Estimates, from a fitted model

For each compound: ML-estimated lattice thermal conductivity [W/m·K]; ML-estimated compression modulus [GPa]; ML-estimated shear modulus [GPa]; ML-estimated volume per atom [Å³]; ML-estimated Vickers hardness [gigapascals]
NiSb6Pd | 2.07 80 34 23.9 3.9
Ba3P2Zn4Sb4Ge2 | 1.53 46 28 26.3 2.8
SrZn2Bi2 | 1.77 44 17 28.7 1.5
EuBiPt | 2.18 80 29 25.6 2.4
CaZrTe3 | 1.28 37 21 30.7 1.7
Sr0.144Eu0.816Fe4Sb11.94 | 1.56 90 52 22.7 4.1
EuMgSb | 2.41 37 27 29.4 2.6
PtSbTb | 2.83 110 52 23.3 4.8
GdSi12B3Rh18 | 4.33 220 90 13.25 10
La0.9Ce0.1Ni0.84Bi2.04 | 1.32 73 29 26.1 2.6
Cu0.01Bi2Te1.6S0.4Se (space group R-3m) | 0.79 40 19 31.1 1.0